Machine-learning estimates for materials that may not exist (not simulated directly):

When the Cd (0001)–W-terminated CuAl2-structured W2B (001) interface is calculated with ML-r2SCAN+rVV10 (remark: this method failed a lab check), the work of separation is 2.72 J/m2.
We ran ML-r2SCAN+rVV10 on the Ga (010)–shcherbinaite-structured V2O5 (001) interface (remark: this method failed a lab check) and found that its work of separation is 1.07 J/m2.
We ran ML-r2SCAN+rVV10 on the Zr (0001)–β-YF3-structured YF3 (001) interface (remark: this method failed a lab check) and found that its work of separation is 1.27 J/m2.
When the Sr (111)–scheelite-structured BaWO4 (001) interface is calculated with ML-r2SCAN+rVV10 (remark: this method failed a lab check), the work of separation is 0.70 J/m2.
When the Ir (111)–B-terminated aluminium diboride-structured NbB2 (0001) interface is calculated with ML-r2SCAN+rVV10 (remark: this method failed a lab check), the work of separation is 4.31 J/m2.
We ran ML-r2SCAN+rVV10 on the Mg (0001)–rock salt-structured BaO (001) interface (remark: this method failed a lab check) and found that its work of separation is 0.63 J/m2.
We ran ML-r2SCAN+rVV10 on the Sr (111)–TaN-terminated ε-Fe2N-structured Ta2N (11−21) interface (remark: this method failed a lab check) and found that its work of separation is 1.74 J/m2.
We ran ML-r2SCAN+rVV10 on Tl(0001) on WB(110) (α-MoB structure) (remark: this method failed a lab check) and found that its work of separation is 1.42 J/m2.
We ran ML-r2SCAN+rVV10 on the V (110)–TiSi2 (010) (C54 type) interface (remark: this method failed a lab check) and found that its work of separation is 4.48 J/m2.
We ran ML-r2SCAN+rVV10 on Rh(111) on InTaO4(−111) (wolframite structure) (remark: this method failed a lab check) and found that its work of separation is 1.52 J/m2.
We ran ML-r2SCAN+rVV10 on the AgMg (110)–berlinite-structured GaPO4 (01−12) interface (remark: this method failed a lab check) and found that its work of separation is 1.35 J/m2.
When Ir(111) on Ta-ended Ta2B(001) (CuAl2 structure) is calculated with ML-r2SCAN+rVV10 (remark: this method failed a lab check), the work of separation is 6.30 J/m2.
When Ce(001) on AlN(11−20) (wurtzite structure) is calculated with ML-r2SCAN+rVV10 (remark: this method failed a lab check), the work of separation is 2.17 J/m2.
We ran ML-r2SCAN+rVV10 on the La (001)–scheelite-structured LiYF4 (112) interface (remark: this method failed a lab check) and found that its work of separation is 0.69 J/m2.
When the V (110)–fluorite-structured CoSi2 (110) interface is calculated with ML-r2SCAN+rVV10 (remark: this method failed a lab check), the work of separation is 4.91 J/m2.
When the Mg (0001)–O-terminated delafossite-structured PtCoO2 (01−11) interface is calculated with ML-r2SCAN+rVV10 (remark: this method failed a lab check), the work of separation is 3.12 J/m2.
We ran ML-r2SCAN+rVV10 on the Na (110)–Si-terminated W5Si3-structured W5Si3 (110) interface (remark: this method failed a lab check) and found that its work of separation is 1.39 J/m2.
When the Nb (110)–lithium niobate-structured LiTaO3 (11−20) interface is calculated with ML-r2SCAN+rVV10 (remark: this method failed a lab check), the work of separation is 2.35 J/m2.
When the Al (001)–ζ-Fe2N-structured V2C (111) interface is calculated with ML-r2SCAN+rVV10 (remark: this method failed a lab check), the work of separation is 3.20 J/m2.
When the Ni (111)–antifluorite-structured Na2O (111) interface is calculated with ML-r2SCAN+rVV10 (remark: this method failed a lab check), the work of separation is 0.62 J/m2.
We ran ML-r2SCAN+rVV10 on In(101) on Ti-ended TiB2(0001) (aluminium diboride structure) (remark: this method failed a lab check) and found that its work of separation is 3.25 J/m2.
When the Tl (0001)–rutile-structured MgF2 (110) interface is calculated with ML-r2SCAN+rVV10 (remark: this method failed a lab check), the work of separation is 0.36 J/m2.
We ran ML-r2SCAN+rVV10 on the AgMg (110)–CuAl2-structured Ni2B (101) interface (remark: this method failed a lab check) and found that its work of separation is 2.97 J/m2.
When the V (110)–MnP-structured NiSi (111) interface is calculated with ML-r2SCAN+rVV10 (remark: this method failed a lab check), the work of separation is 4.54 J/m2.